Estimated by a model fitted to DFT

[ML-r2SCAN+rVV10] film of Ti3Se4 (11-20) on zirconium silicon sulfide (001): work of separation = 0.5 J/m²
[ML-r2SCAN+rVV10] film of LiPb (11-20) on thorium(IV) nitride (0001) (remark: this method failed a lab check: work of separation): work of separation = 1 J/m²